Crystal	Space group	Case	Theory	Solution energy relative to the elemental solute [eV]
Re	P6$_3$/mmc	Cu as a dilute alloying solute	ML-DFT-r2SCAN	0.74